Estimates for ideal, clean interfaces

film of orthorhombic BaCu<sub>2</sub>Se<sub>2</sub>(100) on monoclinic In<sub>2</sub>Ge<sub>2</sub>O<sub>7</sub>(110)
functional: ML-r2SCAN+rVV10
work of separation: 1.17 J/m²